# Neural-network predictions (not first-principles results)

Mg7Si3O14 [P21], neutral O vacancy, O-rich by ML-r2SCAN → energy of formation 1.26 eV
tetragonal NbAu [#123], neutral vacancy on the gold sublattice (V_Au), Au-rich limit by ML-r2SCAN → energy of formation 2.32 eV
orthorhombic MnSn2O6 [#58], neutral vacancy on the oxygen sublattice (V_O), O-rich limit by ML-r2SCAN → energy of formation 3.48 eV
tetragonal Cd5TeO4 [#119], neutral vacancy on the oxygen sublattice (V_O), O-rich limit by ML-r2SCAN → energy of formation 2.24 eV